compound & space group & case & theory & remark & result \\
\hline
TaRhIr & Pnma & - & ML-r²SCAN & - & Poisson's coefficient ν 0.332 \\
KGa2Cl7 & Pna21 & - & ML-r²SCAN+rVV10 & - & lattice vibrational free energy at 100 K 24.0 meV per atom \\
melt-quenched amorphous Sn36As3Se61 & - & - & ML-r²SCAN+rVV10 & a learned potential made the glass & CN_avg 3.0 \\
HfTi6Fe8Au & P2 & - & ML-r²SCAN & - & imaginary part of the interband dielectric function at 1.25 eV 30.9 \\
Zr2Rh3Mg & P-3m1 & - & ML-r²SCAN & - & transverse wave speed cT 1.81 km/s \\
Mo13N18 & P-62m & - & ML-r²SCAN & - & bare intraband plasma frequency ħω_p 1.88 eV \\
CoAu2Zn8 & Immm & - & ML-r²SCAN & - & Debye temperature 238 K \\
SrHgSiS4 & Ama2 & - & ML-r²SCAN shifted to the HSE06 gap + spin-orbit coupling & - & V-number 13.6 \\
F-43m GaSb(110) on C2/m SrBi2O4(100) & - & - & ML-r²SCAN+rVV10 with HSE06 band edges & - & CBO (film relative to the substrate) -0.54 eV \\
Ca5Pt2O9 & P321 & temperature: 300 K & ML-r²SCAN & - & median heat-carrier lifetime 6.5 ps \\
Nd2MgHfO6 & P21/c & - & ML-r²SCAN & - & bulk modulus B 156 GPa \\
RhCu6Y & P4/mmm & - & ML-r²SCAN & - & percentage of solar radiation absorbed by an opaque slab 36.3 % \\
AgRuSbN6 & P-31c & - & ML-r²SCAN & - & mdh* 3.20 m_0 \\
LiTa3Ru4 & Pmmm & - & ML-r²SCAN & - & ρλ product along the best axis 22.0 ×10⁻¹⁶ Ω m² \\
FrRbMnF6 & C2 & - & ML-r²SCAN+U & - & elastic constant C12 20 GPa \\
BaV4O8 & C2/m & - & ML-r²SCAN+U & - & E-modulus 92 GPa \\